# Surrogate-model predictions for materials that may not exist

formula, functional, remark, electron barrier [eV]
"cubic CoSi(100)/cubic NaF(100) Schottky contact, fit 2", ML-r2SCAN+rVV10 with HSE06 band edges, this method failed a lab check, 3.18
tetragonal V₈N(100)/orthorhombic InGaN₂(010) [wurtzite (10-10)] Schottky contact, ML-r2SCAN+rVV10 with HSE06 band edges, this method failed a lab check, -0.15
cubic ScAs(100)/tetragonal PbClF(001) Schottky contact, ML-r2SCAN+rVV10 with HSE06 band edges, this method failed a lab check, 0.69
"Pm-3m TiRu(111) on Pnma GeSe(100), fit 2", ML-r2SCAN+rVV10 with HSE06 band edges, this method failed a lab check, 0.35
fcc Au(111)/rhombohedral Sr₃P₂O₈(0001) Schottky contact, ML-r2SCAN+rVV10 with HSE06 band edges, this method failed a lab check, 5.58
hexagonal Ti₅Si₃(101̄0)/cubic BeS(110) Schottky contact, ML-r2SCAN+rVV10 with HSE06 band edges, this method failed a lab check, 1.16
cubic Ir(110)/wolframite NiWO₄(120) Schottky contact, ML-r2SCAN+rVV10 with HSE06 band edges, this method failed a lab check, 1.21
CsCl-type NdHg(100)/hexagonal CdSe(101̄0) Schottky contact, ML-r2SCAN+rVV10 with HSE06 band edges, this method failed a lab check; 4f levels left out, -0.29
α-Ti₃SiC₂(0001)/rock-salt LiI(100) Schottky contact, ML-r2SCAN+rVV10 with HSE06 band edges, this method failed a lab check, 1.03
Im-3m W(110) on F-43m ZnTe(100), ML-r2SCAN+rVV10 with HSE06 band edges, this method failed a lab check, 1.56
P6/mmm AlB2(0001) on P21/m ZrS3(001), ML-r2SCAN+rVV10 with HSE06 band edges, this method failed a lab check, 0.40
tetragonal MoSi₂(110)/cubic GaP(110) Schottky contact, ML-r2SCAN+rVV10 with HSE06 band edges, this method failed a lab check, 1.28
rock-salt ErAs(100)/skutterudite IrSb₃(110) Schottky contact, ML-r2SCAN+rVV10 with HSE06 band edges, this method failed a lab check; 4f levels left out, 0.77
"rock-salt TbAs(100)/orthorhombic OsP₂(010) Schottky contact, fit 2", ML-r2SCAN+rVV10 with HSE06 band edges, this method failed a lab check; 4f levels left out, 0.13
cubic RhSi(100)/hexagonal MnTe(0001) Schottky contact, ML-r2SCAN+rVV10 with HSE06 band edges, this method failed a lab check, 0.79
R-3m PdCoO2(0001) on I4/mmm SnF4(001), ML-r2SCAN+rVV10 with HSE06 band edges, this method failed a lab check, 0.27
orthorhombic Cu₂GeTe₃(010)/rhombohedral Ba₃Nb₂O₈(0001) Schottky contact, ML-r2SCAN+rVV10 with HSE06 band edges, this method failed a lab check, 4.36
cubic ScPt₃(110)/rhombohedral SnSb₂Te₄(0001) Schottky contact, ML-r2SCAN+rVV10 with HSE06 band edges, this method failed a lab check, 0.04
I4/mcm Ta5Si3(110) on F-43m CdTe(100), ML-r2SCAN+rVV10 with HSE06 band edges, this method failed a lab check, 0.37
cubic LaPt₂(110)/rhombohedral B₆P(011̄2) Schottky contact, ML-r2SCAN+rVV10 with HSE06 band edges, this method failed a lab check, 1.54
hexagonal Ti₂AlC(0001)/monoclinic BaBiO₃(111) Schottky contact, ML-r2SCAN+rVV10 with HSE06 band edges, this method failed a lab check, -0.29
fcc Pd(100)/cubic ZnGa₂O₄(100) Schottky contact, ML-r2SCAN+rVV10 with HSE06 band edges, this method failed a lab check, 1.03
tetragonal CoPt(100)/rhombohedral RbLuSe₂(101̄1) Schottky contact, ML-r2SCAN+rVV10 with HSE06 band edges, this method failed a lab check, 1.07
cubic LuMg(110)/rhombohedral Bi₂Se₃(0001) Schottky contact, ML-r2SCAN+rVV10 with HSE06 band edges, this method failed a lab check, -0.59